Estimated by a model fitted to DFT

orthorhombic NbB (001) on top of hexagonal Cr2AlC (0001) by ML-estimated r2SCAN+rVV10 -> interfacial work of separation 4.67 J/m²
trigonal Ti3O (0001) on top of hexagonal MoSe2 (0001) by ML-estimated r2SCAN+rVV10 (remark: this method failed a lab check: work of separation) -> interfacial work of separation 1.76 J/m²
cubic CoSi (100) on top of tetragonal CuAlS2 (110) by ML-estimated r2SCAN+rVV10 (remark: this method failed a lab check: work of separation) -> interfacial work of separation 1.2 J/m²
cubic PtP2 (100) on top of rhombohedral Ba2NF (10-14) by ML-estimated r2SCAN+rVV10 -> interfacial work of separation 2.12 J/m²
tetragonal TiGa3 (001) on top of orthorhombic InSbS3 (001) by ML-estimated r2SCAN+rVV10 (remark: this method failed a lab check: work of separation) -> interfacial work of separation 1.51 J/m²
P4/mmm MnIr(101) on Cmcm TlI(010) by ML-estimated r2SCAN+rVV10 (remark: this method failed a lab check: work of separation) -> interfacial work of separation 0.91 J/m²
tetragonal Cu2ZnSnSe4 (001) on top of tetragonal ThOTe (001) by ML-estimated r2SCAN+rVV10 -> interfacial work of separation 0.59 J/m²
monoclinic ZrSe3 (001) on top of orthorhombic GdAlO3 (001) by ML-estimated r2SCAN+rVV10 -> interfacial work of separation 0.55 J/m²